The neutral V_Sn defect in rhombohedral Sn2GaSe3 (#146) (under tin-rich conditions) was studied in ML-DFT-r2SCAN, where its formation energy equals 0.16 eV.